Estimates for ideal, clean interfaces

With surrogate r²SCAN+rVV10, we obtain for P6/mmm HfB2(10-11) on R-3m Al4C3(0001) (remark: this method failed a lab check: work of separation) a work of separation per unit area of 1.79 J/m².